# Neural-network predictions for materials that may not exist (not simulated directly)

According to ML-r²SCAN+rVV10 with HSE06 band edges, the RhTe2/1L HfSe2 contact (remark: this method failed a lab check) has a Schottky barrier Φ_n of 0.33 eV. According to an ML model of a learned potential, glassy Al25.6Si13.2O53.8N7.3 has a density (d) of 2.76 g/cc.